Calculated results with some random noise added

With approximate HSE06, we obtain for Ge at a site normally held by Si paired with the Ti-on-Si substitution at nearest-neighbour distance in β-Si3N4 a binding energy (positive if they attract) (Ge_Si(0) + Ti_Si(-1) → Ge_Si–Ti_Si(-1)) of -0.35 eV.
With approximate HSE06, we obtain for a Ca_Al substitution beside a C_Al substitution in corundum (Al2O3) a transition level above valence band (0/-1) of 4.83 eV.